{"formula": "Tl₂Ta₃Sb₃O₁₈", "sg": "P2₁, No. 4", "xc": "ML-HSE06 hybrid DFT", "estimated E_gap [eV]": 2.9}
{"formula": "MnSeO₄·H₂O", "sg": "P2₁/c, No. 14", "xc": "ML-r2SCAN meta-GGA", "heat of formation [eV per atom]": -1.2}
{"formula": "ordered In₀.₀₆₂₅Ga₁.₉₃₇₅O₃", "sg": "R3, No. 146", "case": "oxygen vacancy (VO)", "xc": "ML-DD-RSH-CAM", "remark": "further charges may be stable", "E(+/0) - E_VBM [eV]": 4.3}
{"formula": "calcite-structured CaCO₃(101̄4) with a Fe(110) overlayer", "xc": "ML-r2SCAN+rVV10", "remark": "this method failed a lab check", "work of separation (WoS) [J/m²]": 0.8}